Surrogate-model predictions

{"compound": "R-3 ZnSnF6 (01-12) on top of R-3m RbTmS2 (10-14)", "method": "surrogate r2SCAN+rVV10", "work of separation W_sep [J/m2]": 0.62}
{"compound": "Pnnm Pd2B (110) on top of Pm-3n V3Sn (110)", "method": "surrogate r2SCAN+rVV10", "work of separation W_sep [J/m2]": 4.31}
{"compound": "Pm-3n Cr3Si (100) on top of I4/mcm Fe2B (001)", "method": "surrogate r2SCAN+rVV10", "work of separation W_sep [J/m2]": 5.09}
{"compound": "P6/mmm HfB2 (10-11) on top of Fd-3m HfW2 (110)", "method": "surrogate r2SCAN+rVV10", "work of separation W_sep [J/m2]": 4.96}
{"compound": "Fm-3m LuS (100) on top of Fm-3m Mg2Sn (110)", "method": "surrogate r2SCAN+rVV10", "remark": "this method failed a lab check: work of separation", "work of separation W_sep [J/m2]": 0.89}
{"compound": "Fd-3m ZnRh2O4 (100) on top of Pnma SrHfO3 (010)", "method": "surrogate r2SCAN+rVV10", "work of separation W_sep [J/m2]": 2.31}
{"compound": "Pm-3m TbZn (110) on top of Fm-3m MgO (100)", "method": "surrogate r2SCAN+rVV10", "remark": "this method failed a lab check: work of separation", "work of separation W_sep [J/m2]": 0.88}
{"compound": "R-3m Sr3V2O8 (0001) on top of R-3m B6O (0001)", "method": "surrogate r2SCAN+rVV10", "work of separation W_sep [J/m2]": 1.78}
{"compound": "I4/mcm CuAl2 (211) on top of I-43m Pd16S7 (110)", "method": "surrogate r2SCAN+rVV10", "work of separation W_sep [J/m2]": 3.45}
{"compound": "Fm-3m InTe(100) on Fm-3m RbH(110)", "method": "surrogate r2SCAN+rVV10", "remark": "this method failed a lab check: work of separation", "work of separation W_sep [J/m2]": 0.47}
{"compound": "P-421c Pd4S (110) on top of P4/mmm MnIr (110)", "method": "surrogate r2SCAN+rVV10", "work of separation W_sep [J/m2]": 4.02}
{"compound": "Pm-3m RuAl(110) on P63/mmc Zr3Al3C5(0001)", "method": "surrogate r2SCAN+rVV10", "work of separation W_sep [J/m2]": 3.48}
{"compound": "Pnma IrSi (101) on top of P63/mmc Cr2AlC (0001)", "method": "surrogate r2SCAN+rVV10", "work of separation W_sep [J/m2]": 4.76}
{"compound": "I4/mmm WSi2 (110) on top of P-6m2 MoC (10-11)", "method": "surrogate r2SCAN+rVV10", "work of separation W_sep [J/m2]": 4.29}
{"compound": "I-4 ZnAl2Se4(100) on Pna21 CdP2(100)", "method": "surrogate r2SCAN+rVV10", "work of separation W_sep [J/m2]": 0.28}
{"compound": "Pm-3m SmRh(111) on R-3 ZnTiO3(0001)", "method": "surrogate r2SCAN+rVV10", "remark": "this method failed a lab check: work of separation", "work of separation W_sep [J/m2]": 2.81}
{"compound": "Cc Cu2SiS3(010) on Pnma GeS(001)", "method": "surrogate r2SCAN+rVV10", "work of separation W_sep [J/m2]": 0.53}
{"compound": "HfSiO4 (100) (zircon structure) with a Be (0001) overlayer", "method": "surrogate r2SCAN+rVV10", "remark": "this method failed a lab check: a work of adhesion's change between two substrates", "work of separation W_sep [J/m2]": 0.73}
{"compound": "P-3m1 BaMg2As2(0001) on P42/mnm GeO2(101)", "method": "surrogate r2SCAN+rVV10", "work of separation W_sep [J/m2]": 1.06}
{"compound": "Fm-3m Pt(110) on Pm-3m ZrRh3(110)", "method": "surrogate r2SCAN+rVV10", "work of separation W_sep [J/m2]": 5.96}
{"compound": "P63/mmc NiSb(0001) on P4/nmm LaOF(101)", "method": "surrogate r2SCAN+rVV10", "remark": "this method failed a lab check: work of separation", "work of separation W_sep [J/m2]": 1.69}
{"compound": "P6/mmm TaB2 (0001) on top of Fddd TiGe2 (111)", "method": "surrogate r2SCAN+rVV10", "work of separation W_sep [J/m2]": 3.81}
{"compound": "I-43d Sc4C3 (100) on top of I4/mmm SrO2 (001)", "method": "surrogate r2SCAN+rVV10", "work of separation W_sep [J/m2]": 2.68}
{"compound": "Fm-3m HgF2 (111) on top of R-3m RbLuSe2 (0001)", "method": "surrogate r2SCAN+rVV10", "work of separation W_sep [J/m2]": 0.8}
{"compound": "P4/mbm Nb3B2(100) on Pm-3m HfRu(110)", "method": "surrogate r2SCAN+rVV10", "work of separation W_sep [J/m2]": 4.49}
{"compound": "R3m NiS (10-11) on top of Pm-3m ScAl3 (100)", "method": "surrogate r2SCAN+rVV10", "work of separation W_sep [J/m2]": 2.43}
{"compound": "Fd-3m YIr2 (111) on top of Pnma FeB (001)", "method": "surrogate r2SCAN+rVV10", "work of separation W_sep [J/m2]": 3.64}
{"compound": "P63/mmc NiSb(10-10) on Pna21 CdP2(110)", "method": "surrogate r2SCAN+rVV10", "remark": "this method failed a lab check: work of separation", "work of separation W_sep [J/m2]": 1.07}
{"compound": "Fm-3m ThN (100) on top of Fm-3m TbAs (100)", "method": "surrogate r2SCAN+rVV10", "work of separation W_sep [J/m2]": 1.43}
{"compound": "Pm-3m LaSn3 (100) on top of P41212 SiO2 (100)", "method": "surrogate r2SCAN+rVV10", "remark": "this method failed a lab check: work of separation", "work of separation W_sep [J/m2]": 2.32}
{"compound": "Pm-3m ZrRu (110) on top of P63/mmc CuS (0001)", "method": "surrogate r2SCAN+rVV10", "work of separation W_sep [J/m2]": 3.08}
{"compound": "P63/mcm Hf5Si3 (10-10) on top of R-3m B6As (10-11)", "method": "surrogate r2SCAN+rVV10", "remark": "this method failed a lab check: work of separation", "work of separation W_sep [J/m2]": 4.39}